Learned estimates of DFT results for materials that may not exist (not first-principles results)

We ran ML-DFT (r2SCAN) on Ba3Sb3As3N8O6 (space group P3, #143) and found that its bulk modulus B is 47.7 GPa.